Estimated by a model fitted to DFT

| formula | method | remark | work per unit area to separate the interface into two free surfaces [J m⁻²] |
|---|---|---|---|
| V6C5(0001) [P3112]/ScPt3(111) [Pm-3m] | ML-estimated r²SCAN+rVV10 | - | 4.63 |
| P63/mmc Pr(0001) on P63/mcm Ti5Si3(0001) | ML-estimated r²SCAN+rVV10 | - | 2.66 |
| Nb3B4(001) [Immm]/Cu3TaTe4(110) [P-43m] | ML-estimated r²SCAN+rVV10 | this method failed a lab check: work of separation | 2.15 |
| TmAu(100) [Pm-3m]/Sr3BiN(110) [Pm-3m] | ML-estimated r²SCAN+rVV10 | this method failed a lab check: work of separation | 1.24 |